Surrogate-model predictions

ML-predicted r2SCAN+rVV10 predicts that the V5Si3 (100) [I4/mcm]/YNiBi (110) [F-43m] interface (remark: this method failed a lab check: work of separation) has a work of separation W_sep of 2.7 J m⁻².

ML-predicted r2SCAN+rVV10 predicts that the V3Ge (110) [Pm-3n]/Zr2Ni (110) [I4/mcm] interface has a work of separation W_sep of 4.02 J m⁻².

ML-predicted r2SCAN+rVV10 predicts that the NbSe2 (0001) [P6_3/mmc]/Li2Se (111) [Fm-3m] interface (remark: this method failed a lab check: work of separation) has a work of separation W_sep of 0.4 J m⁻².

ML-predicted r2SCAN+rVV10 gives the NbIr (101) [P4/mmm]/MgI2 (0001) [P-3m1] interface (remark: this method failed a lab check: work of separation) a work of separation W_sep of 0.39 J m⁻².

ML-predicted r2SCAN+rVV10 predicts that the Ti2AlN (0001) [P6_3/mmc]/CdSe (0001)B [P6_3mc] interface (remark: this method failed a lab check: work of separation) has a work of separation W_sep of 3.25 J m⁻².

ML-predicted r2SCAN+rVV10 gives the HfRu (111) [Pm-3m]/Rh2P (110) [Fm-3m] interface a work of separation W_sep of 4.19 J m⁻².

ML-predicted r2SCAN+rVV10 gives the ZrOS (110) [P2_13]/SrZrO3 (001) [Pnma] interface a work of separation W_sep of 1.89 J m⁻².

ML-predicted r2SCAN+rVV10 gives the Pd3S (001) [Cmcm]/V6Si5 (011) [Ibam] interface a work of separation W_sep of 3.4 J m⁻².

ML-predicted r2SCAN+rVV10 gives the Sr-terminated orthorhombic perovskite-structured SrHfO3 (010)–Pd (111) interface (remark: this method failed a lab check: a work of adhesion's change between two substrates) a work of separation W_sep of 1.18 J m⁻².

ML-predicted r2SCAN+rVV10 predicts that the ZrSi2 (021) [Cmcm]/Rh (110) [Fm-3m] interface has a work of separation W_sep of 4.77 J m⁻².

ML-predicted r2SCAN+rVV10 gives P-3m1 MgI2(0001) on Fddd RuGa2(001) a work of separation W_sep of 0.37 J m⁻².

ML-predicted r2SCAN+rVV10 gives the Ta4AlC3 (0001) [P6_3/mmc]/RuAl2 (001) [Fddd] interface (remark: this method failed a lab check: work of separation) a work of separation W_sep of 4.43 J m⁻².